Estimates, from a fitted model

Parameter used for LaIrZn4Si2 — ML-estimated Debye temperature Θ_D: 406 kelvin

Parameter used for Ru2H6C2Te2Cl8O — ML-estimated average volume per atom: 21.2 Å³

Parameter used for magnesium germanium arsenide — ML-estimated thermal conductivity κ: 8.3 W/m·K

Parameter used for Ge1.928Sb1.82Te4.408Se0.232Pb0.613 — ML-estimated Debye temperature Θ_D: 187 kelvin